compound  symmetry  functional  optical reflectivity R at 633 nm [%]
BaTiNb₂N₄  No. 129  ML-r2SCAN  48